Neural-network predictions.

When Cu8RhIrPt2 (P63mc) is calculated with ML-DFT (r2SCAN), the electronic density of states at the Fermi level N(E_F) is 0.550 per eV per atom.